Surrogate-model predictions

HfMo2(111) (Fd-3m)/lanthanum chromite (110) (Pnma) stack by ML-r²SCAN+rVV10 (remark: this method failed a lab check: work of separation) → interface separation energy 3.2 J m⁻²
PrMg(110) (Pm$\bar{3}$m)/MgPd(111) (Pm$\bar{3}$m) interface by ML-r²SCAN+rVV10 → interface separation energy 2.4 J m⁻²
MgAu(110) (Pm$\bar{3}$m)/MgF$_{2}$(110) (P4$_{2}$/mnm) interface by ML-r²SCAN+rVV10 (remark: this method failed a lab check: work of separation) → interface separation energy 0.6 J m⁻²
YPt$_{2}$(110) (Fd$\bar{3}$m)/ScB$_{12}$(100) (Fm$\bar{3}$m) interface by ML-r²SCAN+rVV10 → interface separation energy 3 J m⁻²
Gd$_{2}$BiO$_{2}$(101) (I4/mmm)/AgCl(110) (Fm$\bar{3}$m) interface by ML-r²SCAN+rVV10 (remark: this method failed a lab check: work of separation) → interface separation energy 1.5 J m⁻²
Ir$_{3}$Si$_{4}$(100) (Pnma)/La$_{3}$TaO$_{7}$(001) (Cmcm) interface by ML-r²SCAN+rVV10 (remark: this method failed a lab check: work of separation) → interface separation energy 2.2 J m⁻²
V$_{3}$Ge(100) (Pm$\bar{3}$n)/VRh$_{3}$(100) (Pm$\bar{3}$m) interface by ML-r²SCAN+rVV10 → interface separation energy 4.7 J m⁻²
InS(100) (Pnnm)/PbTiO$_{3}$(100) (P4mm) interface by ML-r²SCAN+rVV10 → interface separation energy 0.6 J m⁻²
RuAl(110)/CoSi$_{2}$(111) interface by ML-r²SCAN+rVV10 (remark: this method has passed no lab check, and failed one on pairs that react) → work of interfacial separation per unit area 3.9 J m⁻²
Mo(110) (Im$\bar{3}$m)/Sc$_{3}$InN(110) (Pm$\bar{3}$m) interface by ML-r²SCAN+rVV10 → interface separation energy 2.7 J m⁻²
Au(110) (Fm$\bar{3}$m)/BaCl$_{2}$(001) (Pnma) interface by ML-r²SCAN+rVV10 (remark: this method failed a lab check: work of separation) → interface separation energy 0.6 J m⁻²
Pm-3m MgPd(110) on Fm-3m Ir2P(110) by ML-r²SCAN+rVV10 → interface separation energy 3.1 J m⁻²
Ag$_{2}$SiO$_{3}$(001) (P2$_{1}$2$_{1}$2$_{1}$)/BiF$_{3}$(100) (Pnma) interface by ML-r²SCAN+rVV10 → interface separation energy 1.1 J m⁻²
Sr(10$\bar{1}$1) (P6$_{3}$/mmc)/Mo$_{2}$N(100) (I4$_{1}$/amd) interface by ML-r²SCAN+rVV10 → interface separation energy 1.8 J m⁻²
Fm-3m ThO2(110) on Pm-3m BaSnO3(100) by ML-r²SCAN+rVV10 → interface separation energy 1.6 J m⁻²
PtSb(10$\bar{1}$0) (P6$_{3}$/mmc)/BaNb$_{4}$O$_{6}$(001) (P4/mmm) interface by ML-r²SCAN+rVV10 → interface separation energy 0.9 J m⁻²